SrPtAs2O5 in Cm, No. 8 | ML-r2SCAN meta-GGA | average sound speed v_avg 2.01 km s⁻¹
Y2Pd2Pt in Immm | ML-r2SCAN meta-GGA | average sound speed v_avg 1.96 km s⁻¹
TiAuSn in P-62m, No. 189 | ML-r2SCAN meta-GGA | average sound speed v_avg 2.06 km s⁻¹
Mg2SnSe4 in I-4, No. 82 | ML-r2SCAN meta-GGA | average sound speed v_avg 2.16 km s⁻¹
La5Si3 in I4/mcm | ML-r2SCAN meta-GGA | average sound speed v_avg 2.37 km s⁻¹
GeCu4 in P63/mmc | ML-r2SCAN meta-GGA | average sound speed v_avg 2.51 km s⁻¹
La4Pt2In5 in P2/m, No. 10 | ML-r2SCAN meta-GGA | average sound speed v_avg 1.88 km s⁻¹
CaCu3Ga2Sb2O12 in Pn-3, No. 201 | ML-r2SCAN+U | average sound speed v_avg 4.55 km s⁻¹
C10H22O2Sn in P-1, No. 2 | ML-r2SCAN+rVV10 | average sound speed v_avg 2.02 km s⁻¹
Au2SiSb in P4/mmm, No. 123 | ML-r2SCAN meta-GGA | average sound speed v_avg 1.69 km s⁻¹
La3IrSn3 in R-3m, No. 166 | ML-r2SCAN meta-GGA | average sound speed v_avg 2.14 km s⁻¹
Mo3ZnSi5 in Pmmm, No. 47 | ML-r2SCAN meta-GGA | average sound speed v_avg 5.22 km s⁻¹
HfMg9Sn3Pd5 in Pmmn, No. 59 | ML-r2SCAN meta-GGA | average sound speed v_avg 2.62 km s⁻¹
Na3Y3HfTe8 in R-3m, No. 166 | ML-r2SCAN+rVV10 | average sound speed v_avg 2.17 km s⁻¹
BaSrAs2P2O12 in P-1, No. 2 | ML-r2SCAN meta-GGA | average sound speed v_avg 3.14 km s⁻¹
Co2PPd5Rh6 in I4mm | ML-r2SCAN meta-GGA | average sound speed v_avg 3.05 km s⁻¹
SrGaSc2O8 in P-3, No. 147 | ML-r2SCAN+U | average sound speed v_avg 3.45 km s⁻¹
La3Pd3Ge in Imm2, No. 44 | ML-r2SCAN meta-GGA | average sound speed v_avg 1.65 km s⁻¹
Ca2Y2Sn3O11 in P-1, No. 2 | ML-r2SCAN meta-GGA | average sound speed v_avg 4.04 km s⁻¹
Si10H10F2S2 in P-1 | ML-r2SCAN+rVV10 | average sound speed v_avg 2.29 km s⁻¹
lanthanum tetraboride (LaB4) in Cm, No. 8 | ML-r2SCAN meta-GGA | average sound speed v_avg 5.54 km s⁻¹
MoCrRh6 in P4/mmm | ML-r2SCAN meta-GGA | average sound speed v_avg 4.09 km s⁻¹
Y2MnPd3Sn4 in P-4m2, No. 115 | ML-r2SCAN meta-GGA | average sound speed v_avg 2.09 km s⁻¹
LuTmO3 in R3c, No. 161 | ML-r2SCAN meta-GGA | average sound speed v_avg 3.15 km s⁻¹
Y2MgAg4In3 in P-4m2, No. 115 | ML-r2SCAN meta-GGA | average sound speed v_avg 1.68 km s⁻¹
Y6MgGa2Co4 in Pmm2, No. 25 | ML-r2SCAN meta-GGA | average sound speed v_avg 2.49 km s⁻¹
Cs9In12Te4Pb2Au3 in Pmmn | ML-r2SCAN meta-GGA | average sound speed v_avg 1.44 km s⁻¹
Ba6InPd9Rh3 in P-42m | ML-r2SCAN meta-GGA | average sound speed v_avg 1.81 km s⁻¹
Nb4BPC2 in P-6m2, No. 187 | ML-r2SCAN meta-GGA | average sound speed v_avg 5.26 km s⁻¹
FeRh5C2 in Immm, No. 71 | ML-r2SCAN meta-GGA | average sound speed v_avg 3.39 km s⁻¹
La2Ir4AlSi3 in P-4m2, No. 115 | ML-r2SCAN meta-GGA | average sound speed v_avg 2.62 km s⁻¹
C3Ni9ClN2O2 in P21, No. 4 | ML-r2SCAN+rVV10 | average sound speed v_avg 2.87 km s⁻¹